A fitted model's guesses for known or invented materials

Crystal & Method & Valence band offset of MgF$_{2}$ with respect to BaI$_{2}$ [eV] \\
\hline
tetragonal MgF$_{2}$(101)/orthorhombic BaI$_{2}$(001) stack & ML-r2SCAN+rVV10 with HSE06 band edges & -4.35 \\